Predictions of a model fitted to DFT for possibly hypothetical materials.

ML-r2SCAN run on film of crystalline Hf3VN4 on amorphous HfO2 (remark: a learned potential made the glass; this method failed a lab check) finished: effective metal work function = 3.6 eV
ML-r2SCAN run on Ho2O2S (space group P-3m1) finished: εs = 13
ML-HSE06+SOC run on InxGa1−xSb (x = 0.3125)/AlxGa1−xSb (x = 0.375) heterojunction, strained to GaSb (001) (remark: this method failed a lab check) finished: band offset CBM(Al0.375Ga0.625Sb) − CBM(In0.3125Ga0.6875Sb) = 0.4 eV
ML-r²SCAN+U run on Rb5Fe3Sb2O10 (space group P1) finished: estimated bandgap = 2.3 eV
an ML model of the study of adsorption in HSE06+D4 (starting from r²SCAN+rVV10's structures) run on barium cobalt sulfide BaCo2S3 (space group Cmcm, no. 63), (100) surface plane finished: CO adsorption energy (HSE06+D4) = -0.8 eV
ML-r²SCAN+rVV10 with HSE06 band edges run on Fm-3m TiN(100) on Fm-3m ThO2(111) (remark: this method failed a lab check) finished: n-SBH = 1.5 eV
ML-r2SCAN run on Mn2GaCr3Se8 (space group R-3m) finished: K0 = 73 GPa
an ML model of a learned potential run on a-AlSiLaOxNy (Al:Si:La = 55:40:5, O:N = 85:15) finished: ρ_mass = 3.0 g/cm³
ML-r2SCAN run on ZrGa3 intermetallic (space group Pm-3m, no. 221), (211) surface plane finished: surface energy σ = 0.9 J/m^2
an ML model of the study of a defect (r²SCAN, against HSE06's band edges) run on Bi4O4S3 (space group Amm2, no. 38), Pb_{Bi} (remark: further charges may be stable) finished: energy of formation of the defect with the Fermi energy at the gap centre, in the growth limit that favours it = 0.0 eV
ML-r2SCAN run on Zr12In2Ga2CoIr (space group P-62m) finished: free-carrier plasma frequency = 2.9 eV
ML-RPBE run on NbRh intermetallic (space group Pmma, no. 51), (111) surface plane finished: adsorption energy of atomic nitrogen at the GGA-RPBE level = -1.6 eV
ML-r2SCAN run on BeAl15Hf7AsO40 (space group P1, no. 1) finished: shear modulus = 124 GPa
ML-r²SCAN, quasi-harmonic to first order run on LaCuW2O8 (space group P-1) finished: average linear CTE at 300 K (r2SCAN) = 5 ×10⁻⁶ K⁻¹
ML-r²SCAN+rVV10 run on a-Al0.73Y0.16Hf0.11O1.555 (remark: a learned potential made the glass) finished: Young's modulus = 143 GPa
ML-r2SCAN run on Fe3Co3Ag2Ir12Pt4 (space group P3m1, no. 156), neutral v_{Ir}, under iridium-rich conditions finished: E_f = 1.0 eV
ML-r2SCAN run on Sr3Rh4Ga2 intermetallic (space group C2/m, no. 12), (101) surface plane finished: E_vac − EF = 3.0 eV
ML-r²SCAN+rVV10 run on rock-salt NiO(100) on a spinel ZnCr2O4(110) substrate (remark: this method failed a lab check) finished: separation work = 1.3 J/m^2
ML-HSE06 run on scandium manganese nitride Sc2MnN3 (space group Immm, no. 71) finished: estimated bandgap = 0.6 eV
ML-r2SCAN run on EuCoIn2 intermetallic (space group Cmcm, no. 63) finished: shear modulus = 30 GPa
ML-r2SCAN run on thorium hafnium nitride ThHf2N4 (space group Pnma, no. 62), neutral v_{N}, under nitrogen-rich conditions finished: E_f = 2.6 eV
ML-r2SCAN run on In2Ga6B3Au5 (space group I4/mcm), (101) surface finished: surface energy σ = 0.7 J/m^2
ML-r²SCAN+U run on lithium cadmium vanadium telluride LiCdVTe4 (space group Cmcm, no. 63), (100) surface plane finished: surface energy σ = 0.2 J/m^2
ML-r²SCANh run on ordered Ba0.5Ca0.5Nb2O6 (space group Cm, no. 8) finished: high-frequency dielectric constant ε∞ = 4.8